crystal & space group & system & functional & remark & result \\
\hline
TiTe$_2$O$_8$ (11$\bar{4}$) surface & P$\bar{1}$, No. 2 & - & ML-r2SCAN & - & surface energy 1.04 J/m2 \\
Si$_{0.97}$Al$_{0.03}$O$_{1.186}$N$_{0.533}$ glass & - & - & ML-r2SCAN & a learned potential made the glass & formation energy -2.23 eV/atom \\
Cd$_2$Ti$_2$N (0001) surface & P$\bar{3}$m1, No. 164 & - & an ML model of the study of adsorption in HSE06 (starting from r²SCAN's structures) & - & adsorption energy of OH by HSE06 0.28 eV \\
InSc$_3$Se$_6$ & I4$_1$/amd, No. 141 & Se on the Sc site (Se$_{Sc}$) & ML-HSE06 & further charges may be stable & transition level above valence band (0/-1) 0.82 eV \\